Estimates, from a fitted model

For each compound: ML-estimated volume per atom [Å³/atom]; ML-estimated formation enthalpy [eV atom⁻¹]; ML-estimated shear modulus G [GPa]
AgBSO is 15.93 -1.11 14.0
Mn3BH3O3F3 is 10.28 -2.06 27.3
Gd2B4Cu2O9 is 10.68 -2.64 55
CaGaSbAs2O7 is 14.98 -1.93 24.7
SrFeSbF is 20.5 -1.83 31.2
CoNb8Sr2Rb3O14 is 14.05 -2.47 76
AlRbSe2 is 30.7 -1.37 8.7
Lu4Si3O12 [I-43d] is 12.37 -3.62 73
GaHCrS4 [P6_3] is 18.73 -0.72 25.3
Ti4O9Br8 [I4mm] is 23.3 -1.78 11.2
CaKPC2S6 is 22.9 -0.71 9.9
TlBr3N3O is 25.4 -0.12 5.1
Ce2.94Ti0.06SnN0.91O0.08 is 24.6 -1.18 40.2
Ni2AlTbO5 [P2_1] is 10.58 -2.58 83
NaBH12N4 is 8.78 -0.37 9.3
CrCsCl5 is 28.8 -1.49 5.5
CoC4Cl6 is 22.6 -0.30 5.2
CuB6Cl6 is 18.36 -0.64 10.0
Ga2CH2ClO9 [P2_1/m] is 11.08 -1.31 24.4
CrH10S2P4O8 is 11.90 -1.22 12.2
Cu2LaLiP2H2O10 is 10.74 -2.20 39.7
Nd0.9La0.1 is 34.3 -0.06 16.2
V4Mn3NaO12 is 10.31 -2.38 79
GaCe3I3 is 35.4 -1.30 15.7